| Formula | Space group | Functional | Hole density of states mass [m_e] |
|---|---|---|---|
| MgNiFeGaO₅ | Cm | ML-r2SCAN+U | 4.3 |
| Na₃ScTe₃ | R3m | ML-r2SCAN+rVV10 | 1.62 |
| La2SF4 | P63/mmc | ML-r²SCAN | 3.88 |
| Cu₂TeSeO₂ | Cc | ML-r²SCAN | 2.93 |
| PuGeO₄ | I4₁/a | ML-r2SCAN+U | 11.1 |
| Na4CaBi2 | R-3m | ML-r²SCAN | 1.28 |
| PtGeTe | P2₁ | ML-r²SCAN | 0.64 |
| RhU2S6 | P-1 | ML-r2SCAN+rVV10 | 4.7 |
| Cs₂ScC₂O₄S₅ | Pna2₁ | ML-r²SCAN | 9.6 |
| Si₉H₁₃N₅O₅ | P2₁ | ML-r2SCAN+rVV10 | 7.2 |
| Zn₂SnBr₆ | P3̄1m | ML-r2SCAN+rVV10 | 1.89 |
| Cs₂MnSiS₄ | Fddd | ML-r2SCAN+rVV10 | 10.0 |
| Li₂Ag₂ZnF₆ | C2/m | ML-r²SCAN | 8.6 |
| CaRuF₆ | C2/m | ML-r2SCAN+rVV10 | 16.9 |
| CaAl₂As₂ | R3̄m | ML-r²SCAN | 0.285 |
| Ce₃W₂SbO₁₂ | P1 | ML-r²SCAN | 17.9 |